Estimates from a network trained on simulations for known or invented materials.

| Compound | Space group | Theory | Reflectance (λ = 633 nm) [%] |
|---|---|---|---|
| MgAl$_{14}$In$_2$Cu$_7$ | R-3m | ML-r²SCAN | 70.5 |
| BaAl6 | Cmcm | ML-r²SCAN | 67.0 |
| Rh$_2$VSb | I4/mmm | ML-r²SCAN | 55.3 |
| Mg$_6$PtBi$_2$ | P-62m | ML-r²SCAN | 54.6 |
| AuAg$_2$P | Pmm2 | ML-r²SCAN | 51.1 |
| Ca$_3$Bi$_2$Sb$_3$Ir$_9$ | R-3m | ML-r2SCAN+rVV10 | 58.8 |
| Ti$_2$PdZn | P3m1 | ML-r²SCAN | 55.4 |
| Ca8RhPd2 | Cm | ML-r²SCAN | 61.0 |
| LiRh$_7$ | Fm-3m | ML-r²SCAN | 83.7 |
| La$_5$InGe$_4$ | P4/mmm | ML-r²SCAN | 53.4 |
| CaPd5In2 | I4/mmm | ML-r²SCAN | 57.0 |
| La$_3$Ho$_3$In$_6$Ir$_7$ | P-62c | ML-r²SCAN | 52.5 |
| V$_3$MoIr$_4$ | Pmmm | ML-r²SCAN | 60.8 |
| Sr2YHfAs4 | P2/m | ML-r2SCAN+rVV10 | 37.6 |
| Y$_2$ZnFe$_2$Ni$_{10}$Pd$_9$ | Cm | ML-r²SCAN | 62.2 |
| CuMo$_6$Bi$_6$ | C2/m | ML-r2SCAN+rVV10 | 52.7 |
| Sc$_2$InAl$_5$ | P4/mmm | ML-r²SCAN | 60.5 |
| La2Mg5Al5 | Pmmm | ML-r²SCAN | 65.9 |
| Sc$_6$ZnIr$_7$Ru | Cmmm | ML-r²SCAN | 61.0 |
| BaNiSi | I-43m | ML-r²SCAN | 46.4 |
| PaNiAs | Pnma | ML-r²SCAN | 50.3 |
| CaRu2Zn | P4/mmm | ML-r²SCAN | 62.1 |
| Hf5Mn4Rh | P63/mmc | ML-r²SCAN | 55.5 |
| Sr2PtIr3Si4 | P-4m2 | ML-r²SCAN | 62.6 |
| CaPd$_4$Al$_6$ | P-6m2 | ML-r²SCAN | 72.0 |
| V$_4$WSn$_5$ | P4/mmm | ML-r²SCAN | 52.6 |
| Ni$_4$GeAs | P2$_1$/m | ML-r²SCAN | 56.3 |
| IrPt$_5$ | Pmma | ML-r²SCAN | 78.5 |
| Y$_2$Ni$_5$Zn$_5$ | Pmmm | ML-r²SCAN | 60.1 |
| ScHfRu$_4$ | C2/m | ML-r²SCAN | 65.0 |
| CaMn$_2$Co$_5$ | P-3m1 | ML-r²SCAN | 56.6 |
| ScNb$_2$Pd | Pmma | ML-r²SCAN | 64.3 |